Values estimated by a neural network for materials that may not exist (not first-principles results).

We ran an ML model of a dielectric-dependent hybrid + spin-orbit coupling on the junction between β-Al0.5In0.5GaO3 and β-(In0.125Ga0.875)2O3, strained to β-Ga2O3 (001) (remark: this method failed a lab check) and found that its valence band discontinuity ΔE_v (positive if higher in β-Al0.5In0.5GaO3) is 0.21 eV.
We ran an ML model of a dielectric-dependent hybrid + spin-orbit coupling on the junction between β-(Al0.625Ga0.375)2O3 and β-(Al0.75Ga0.25)2O3, strained to β-In0.25Ga1.75O3 (001) (remark: this method failed a lab check) and found that its conduction band discontinuity ΔE_c (positive if higher in β-Al1.5Ga0.5O3) is 0.15 eV.
When the PdBi2–ML MoSi2N4 interface is calculated with ML-r2SCAN+rVV10 with HSE06 band edges (remark: this method failed a lab check), the Φ_Bn is 0.16 eV.
When a film of YNi3 on c-BN (110) is calculated with ML-r2SCAN, the interface energy is 3.18 J m-2.
We ran ML-r2SCAN on amorphous Sb13Se87 (remark: a learned potential made the glass) and found that its zero-frequency dielectric constant is 12.6.
We ran ML-r2SCAN on a film of Ta2AlC on SiGe (100) and found that its interface energy is 0.84 J m-2.
We ran ML-r2SCAN+rVV10 on amorphous Ti54Ge24La17Nb5 oxide (remark: a learned potential made the glass) and found that its formation energy per atom is -3.00 eV/atom.
We ran ML-r2SCAN+rVV10 with HSE06 band edges on Pt3Ge2 (100) deposited on Bi2Te2Se (0001) (remark: this method failed a lab check) and found that its Φ_Bn is -0.59 eV.